| crystal | symmetry | method | result |
|---|---|---|---|
| Ge$_{2}$NiO$_{7}$Ti | #1 | ML-r²SCAN+U | highest zone-center longitudinal optical phonon frequency 914 1/cm |
| Cu$_{2}$HfO$_{6}$Sb | #62 | ML-r²SCAN+rVV10 | magnetic polarization J 0.048 T |
| Au$_{2}$SiSr$_{6}$ | #58 | ML-DFT (r2SCAN) | electronic density of states N(E$_{F}$) with SO coupling 0.604 per eV per atom |
| AlNi$_{5}$Si | #123 | ML-DFT (r2SCAN) | localised surface plasmon Q factor (−ε$_{1}$/ε$_{2}$) for 633 nm light 0.48 |
| Ca$_{2}$S$_{4}$Si | #11 | ML-r²SCAN shifted to the HSE06 gap | refractive index at 589 nm 2.27 |
| Au$_{9}$Rh$_{2}$Sr | #191 | ML-DFT (r2SCAN) | ħω_p (max) 4.40 eV |
| S$_{7}$ScY$_{4}$ | #8 | ML-DFT (r2SCAN) | Debye temperature (Θ$_{D}$) 396 K |
| Al$_{4}$Cu$_{3}$Ni | #123 | ML-DFT (r2SCAN) | C66 102.0 GPa |
| Cd$_{4}$Cl$_{2}$SiTe | #121 | ML-r²SCAN+rVV10 and r²SCAN | maximum d$_{33}$ over all directions 7.6 pC/N |
| LiNi$_{2}$PSe$_{4}$ | #11 | ML-DFT (r2SCAN) | conduction-band effective mass along c 1.12 m_e |
| orthorhombic BaTiO$_{3}$(100) covered by orthorhombic SrSi$_{6}$N$_{8}$(010) | - | ML-r²SCAN+rVV10 | interfacial dipole 1.11 eV |
| Cr$_{2}$MoPd$_{9}$ | #123 | ML-DFT (r2SCAN) | imaginary part of the dielectric constant due to interband transitions at 3 eV 16.8 |